## KY2ZnP5O17 (P2/m)
ML-r2SCAN results
transverse sound speed: 3.20 km/s

## Ba3Ag2GaGe (Imm2)
ML-r2SCAN results
transverse sound speed: 1.53 km/s

## PdInGa (F-43m)
ML-r2SCAN results
transverse sound speed: 1.66 km/s

## AgMnBS3 (Cm)
ML-r²SCAN+rVV10 results
transverse sound speed: 2.21 km/s